Compound & Space group & System & Theory & Remark & Result \\
\hline
Ta with Be in solid solution (800 K) & - & - & ML-r2SCAN meta-GGA & - & grain boundary segregation free energy -1.79 eV \\
CaSc$_2$Zn$_9$ & R$\bar{3}$m, #166 & - & ML-r2SCAN meta-GGA & - & formation energy per atom -0.32 eV atom⁻¹ \\
FrPd$_2$S$_3$ & R$\bar{3}$m, #166 & sulfur-on-palladium antisite defect & ML-HSE06 hybrid DFT & further charges may be stable & ε(0/+1) − E$_v$ 0.52 eV \\
tetragonal ErCu2Ga2 & #139 & (103) slab & ML-r2SCAN meta-GGA & - & work function φ 4.14 eV \\
Cs$_2$NaLiH$_8$N$_4$ & P3$_2$21, #154 & - & ML-HSE06 hybrid DFT & - & optical dielectric constant 2.59 \\
amorphous HfO$_2$ with a Nb$_3$Co metal gate, with 2 interfacial O atoms per nm² & - & - & ML-r2SCAN meta-GGA & a learned potential made the glass; this method failed a lab check & effective work function 3.89 eV \\
rhombohedral V2Mo3AuN5 & #166 & - & ML-HSE06 hybrid DFT & - & estimated band gap 0.00 eV \\
Fe$_4$Mo$_5$(301) surface & I4/mmm, #139 & - & ML-r2SCAN meta-GGA & - & surface energy σ 2.72 J/m2 \\
amorphous HfO$_2$ with a Co$_3$W metal gate, with 4.5 interfacial O atoms per nm² & - & - & ML-r2SCAN meta-GGA & a learned potential made the glass & unrelaxed work of separation 2.80 J/m2 \\
Bi$_2$TeS$_2$ & R$\bar{3}$m, #166 & - & ML-r2SCAN+rVV10 & - & CBM effective mass 0.233 mₑ \\
amorphous Al70Ti16Y14 oxide & - & - & ML-r2SCAN+rVV10 & a learned potential made the glass & gravimetric density 3.66 g/cm^3 \\
YSiTe$_3$ & R$\bar{3}$, #148 & - & ML-HSE06 hybrid DFT & - & optical dielectric constant 7.67 \\